Surrogate-model predictions

Calculations on F-43m ZrCoBi(100) on P42/mnm GeO2(100) with ML-r2SCAN+rVV10 yield an interfacial work of separation of 2 J/m2. With ML-r2SCAN+rVV10, we obtain for a hexagonal Cr2AlC (0001)/cubic Fe3O4 (111) stack an interfacial work of separation of 3.9 J/m2. Calculations on Pm-3m TmIn3(111) on P-3m1 NiTe2(0001) with ML-r2SCAN+rVV10 yield an interfacial work of separation of 1.2 J/m2. With ML-r2SCAN+rVV10, we obtain for a tetragonal ZrAl3 (101)/cubic TiN (100) stack an interfacial work of separation of 1.8 J/m2. With ML-r2SCAN+rVV10, we obtain for an α-CaF2 (110)/trigonal CaZn2P2 (0001) stack an interfacial work of separation of 0.5 J/m2. Calculations on I4/mmm SrGa4(101) on P63/mmc Mo2GaC(0001) with ML-r2SCAN+rVV10 yield an interfacial work of separation of 3.7 J/m2. With ML-r2SCAN+rVV10, we obtain for an orthorhombic SrCaGe (001)/rhombohedral Y6WO12 (10-11) stack an interfacial work of separation of 1.4 J/m2. Calculations on a tetragonal CaO2 (001)/tetragonal SnO2 (100) stack with ML-r2SCAN+rVV10 yield an interfacial work of separation of 0.7 J/m2. Calculations on I41/amd Mo2N(100) on Fm-3m PbSe(111) with ML-r2SCAN+rVV10 (remark: this method failed a lab check: work of separation) yield an interfacial work of separation of 1 J/m2. With ML-r2SCAN+rVV10, we obtain for Fm-3m Au(110) on Pm-3m KMgF3(110) (remark: this method failed a lab check: work of separation) an interfacial work of separation of 0.5 J/m2. With ML-r2SCAN+rVV10, we obtain for Pnma Cr3C(010) on Fd-3m ZrW2(110) an interfacial work of separation of 5.9 J/m2. Calculations on a monoclinic Nb6C5 (11-1)/face-centered cubic Pt (111) stack with ML-r2SCAN+rVV10 yield an interfacial work of separation of 4.4 J/m2. Calculations on a tetragonal NbTe4 (111)/orthorhombic RuSb2 (110) stack with ML-r2SCAN+rVV10 (remark: this method failed a lab check: work of separation) yield an interfacial work of separation of 1 J/m2. With ML-r2SCAN+rVV10, we obtain for I41md NbAs(101) on I4/mcm Zr2Si(001) an interfacial work of separation of 3.7 J/m2. With ML-r2SCAN+rVV10, we obtain for an α-V3S (110)/tetragonal TiSb2 (101) stack an interfacial work of separation of 2.3 J/m2. With ML-r2SCAN+rVV10, we obtain for an orthorhombic HfSi (110)/SiC (110) (F-43m) stack (remark: this method failed a lab check: work of separation) an interfacial work of separation of 3 J/m2. Calculations on a tetragonal Mo3B2 (100)/tetragonal CdZnTe2 (001) [zincblende (100)] stack with ML-r2SCAN+rVV10 (remark: this method failed a lab check: work of separation) yield an interfacial work of separation of 2.5 J/m2. Calculations on a hexagonal NbB2 (0001)/hexagonal ScTe (10-10) stack with ML-r2SCAN+rVV10 yield an interfacial work of separation of 1.7 J/m2. Calculations on a tetragonal TiGa3 (101)/rhombohedral B (11-20) stack with ML-r2SCAN+rVV10 (remark: this method failed a lab check: work of separation) yield an interfacial work of separation of 3 J/m2. With ML-r2SCAN+rVV10, we obtain for a cubic ScSb (100)/body-centered cubic Li (110) stack an interfacial work of separation of 1.5 J/m2. With ML-r2SCAN+rVV10, we obtain for F-43m TiPtSn(110) on Pnma PbCl2(100) an interfacial work of separation of 1.1 J/m2. Calculations on an orthorhombic Ag3PS4 (100)/chalcopyrite AgAlTe2 (101) stack with ML-r2SCAN+rVV10 yield an interfacial work of separation of 0.7 J/m2. With ML-r2SCAN+rVV10, we obtain for a hexagonal VB2 (10-12)/tetragonal Rb2HgO2 (110) stack (remark: this method failed a lab check: work of separation) an interfacial work of separation of 2.9 J/m2. With ML-r2SCAN+rVV10, we obtain for a bct In (110)/polar orthorhombic ZrO2 (100) stack (remark: this method failed a lab check: work of separation) an interfacial work of separation of 0.4 J/m2. Calculations on the LaInO3 (100) (orthorhombic perovskite structure)–Ta (110) interface with ML-r2SCAN+rVV10 (remark: this method failed a lab check: a work of adhesion's change between two substrates) yield an interfacial work of separation of 3.2 J/m2. Calculations on a body-centered cubic Mo (100)/cubic V3Sn (100) stack with ML-r2SCAN+rVV10 yield an interfacial work of separation of 5.2 J/m2. With ML-r2SCAN+rVV10, we obtain for the TiB (101) (FeB structure)–Pd (001) interface (remark: this method has passed no lab check, and failed one on pairs that react) an interfacial work of separation of 4.5 J/m2. With ML-r2SCAN+rVV10, we obtain for a tetragonal AgTaF6 (001)/sillenite-type Bi12GeO20 (100) stack an interfacial work of separation of 0.7 J/m2. With ML-r2SCAN+rVV10, we obtain for a tetragonal NbRu (101)/cubic CdTe (111)B stack (remark: this method failed a lab check: work of separation) an interfacial work of separation of 2 J/m2. With ML-r2SCAN+rVV10, we obtain for Re(0001) on PtCoO2(01−12) (delafossite structure) (remark: this method has passed no lab check, and failed one on pairs that react) an interfacial work of separation of 3.1 J/m2. With ML-r2SCAN+rVV10, we obtain for P-421c Pd4Se(001) on I-42m Cu2ZnGeS4(001) (remark: this method failed a lab check: work of separation) an interfacial work of separation of 1.8 J/m2. With ML-r2SCAN+rVV10, we obtain for a B3 BeTe (111)B/rhombohedral Sr2NI (0001) stack an interfacial work of separation of 0.2 J/m2.